Task: estimate the ML-r2SCAN meta-GGA result for the Ba-In-Ga compound Ba2In3Ga2 in #12.
Answer: mean acoustic wave velocity 1.99 km s⁻¹